# Machine-learning estimates for materials that may not exist (not first-principles results)

Calculations on the potassium tantalum sulfide K$_{3}$TaS$_{4}$ (space group Pnma) with ML-r²SCAN+rVV10 shifted to the HSE06 gap yield an E$_{onset}$ (direct absorption, α = 10/μm) of 4.0 eV.
Calculations on AlNaH$_{3}$BP$_{2}$O$_{10}$ (space group C2/c) with ML-r²SCAN shifted to the HSE06 gap yield a static refractive index n(0) of 1.56.